Predictions of a model fitted to DFT for known or invented materials:

| crystal | space group | method | high-frequency dielectric constant |
|---|---|---|---|
| rhombohedral tricalcium aluminate (Ca3Al2O6) | R3c, #161 | ML-HSE06 | 2.93 |